Q: What does ML-r²SCAN with spin–orbit coupling give for KBr7 (space group P-1)?
A: The r2SCAN Eg w/ SOC is 1.7 eV.

Q: What does ML-r²SCAN with spin–orbit coupling give for La2BiAsO6 (space group Cmc21)?
A: The r2SCAN Eg w/ SOC is 2.8 eV.

Task: estimate the ML-r²SCAN with spin–orbit coupling result for Sr3Ga2As4 (space group Pnnm).
Answer: r2SCAN Eg w/ SOC 0.4 eV

Task: estimate the ML-r²SCAN with spin–orbit coupling result for AgTeVO6 (space group No. 14).
Answer: r2SCAN Eg w/ SOC 1.1 eV

Q: What does ML-r²SCAN with spin–orbit coupling give for Sr6ZnW4O18 (space group No. 1)?
A: The r2SCAN Eg w/ SOC is 1.3 eV.

Q: What does ML-r²SCAN with spin–orbit coupling give for ordered K0.25Na0.75CdF3 (space group No. 204)?
A: The r2SCAN Eg w/ SOC is 3.9 eV.

Task: estimate the ML-r²SCAN with spin–orbit coupling result for K2Zn2Be3F12 (space group P213).
Answer: r2SCAN Eg w/ SOC 6.6 eV

Task: estimate the ML-r²SCAN with spin–orbit coupling result for AgMgGaTe3 (space group No. 8).
Answer: r2SCAN Eg w/ SOC 0.5 eV

Task: estimate the ML-r²SCAN with spin–orbit coupling result for CdZrSi2O7 (space group C2).
Answer: r2SCAN Eg w/ SOC 4.6 eV

Q: What does ML-r²SCAN with spin–orbit coupling give for BaPbHgO2Br2 (space group Cm)?
A: The r2SCAN Eg w/ SOC is 2.8 eV.

Task: estimate the ML-r²SCAN with spin–orbit coupling result for CsLiSnS2 (space group C2/m).
Answer: r2SCAN Eg w/ SOC 1.9 eV

Task: estimate the ML-r²SCAN with spin–orbit coupling result for Rb6H4Te (space group No. 63).
Answer: r2SCAN Eg w/ SOC 2.7 eV